Estimates for ideal, clean interfaces

With ML-predicted r²SCAN+rVV10, we obtain for HfSi2(021) on top of FeCo(110) a work of separation of 3.92 J/m².
Calculations on Ti3AlC(100) on top of SrGa4(112) with ML-predicted r²SCAN+rVV10 yield a work of separation of 2.16 J/m².
Calculations on Immm V3B4(001) on P63/mmc Ti3SiC2(0001) with ML-predicted r²SCAN+rVV10 yield a work of separation of 4.79 J/m².
Calculations on Zr(10-11) on top of Pd5B2(100) with ML-predicted r²SCAN+rVV10 yield a work of separation of 3.93 J/m².
Calculations on YZn(110) on top of Nb3Pt(110) with ML-predicted r²SCAN+rVV10 yield a work of separation of 3.69 J/m².
With ML-predicted r²SCAN+rVV10, we obtain for Pm-3m AuZn(100) on Pm-3m TiTc(111) a work of separation of 3.66 J/m².
With ML-predicted r²SCAN+rVV10, we obtain for TaSb2(20-1) on top of NaYS2(10-14) (remark: this method failed a lab check: work of separation) a work of separation of 0.39 J/m².
With ML-predicted r²SCAN+rVV10, we obtain for a Nb(110) coating on CaSnO3(001) (remark: this method failed a lab check: a work of adhesion's change between two substrates) a work of separation of 3.8 J/m².
Calculations on Fd-3m HfW2(100) on C2/c CaAl4O7(110) with ML-predicted r²SCAN+rVV10 (remark: this method failed a lab check: work of separation) yield a work of separation of 2.72 J/m².
With ML-predicted r²SCAN+rVV10, we obtain for YCu5(0001) on top of CaTi2O4(001) a work of separation of 2.04 J/m².
Calculations on R-3m Ti5Al2C3(0001) on I4/mcm Hf2Si(101) with ML-predicted r²SCAN+rVV10 yield a work of separation of 3.69 J/m².
With ML-predicted r²SCAN+rVV10, we obtain for Cmc21 MoP2(111) on P-31c Ti6O(0001) a work of separation of 4.42 J/m².